## amorphous SiO2/HfO2 with an oxide layer of 75% Be and 25% Sr
ML-r2SCAN results
remark: a learned potential made the glass; this method failed a lab check; the HfO2 is largely crystalline
threshold shift: -0.315 V

## amorphous SiO2/HfO2 with an oxide layer of 75% Lu and 25% Po
ML-r2SCAN results
remark: a learned potential made the glass; this method failed a lab check; the HfO2 is largely crystalline
threshold shift: -0.614 V

## amorphous SiO2/HfO2 with an oxide layer of 75% W and 25% Pr
ML-r2SCAN results
remark: a learned potential made the glass; this method failed a lab check; the HfO2 is largely crystalline
threshold shift: -0.310 V

## amorphous SiO2/HfO2 with an oxide layer of 50% Bi and 50% Gd
ML-r2SCAN results
remark: a learned potential made the glass; this method failed a lab check; the HfO2 is largely crystalline
threshold shift: -0.619 V